Approximate values from a learned model for materials that may not exist (not simulated directly).

ML-r2SCAN+rVV10 predicts that C₁₀H₆P₂S₂ in C2/c has a shear modulus of 6.0 GPa. ML-r2SCAN+rVV10 predicts that Li₂ZnGeSe₄ in P2₁ has a shear modulus of 17.0 GPa.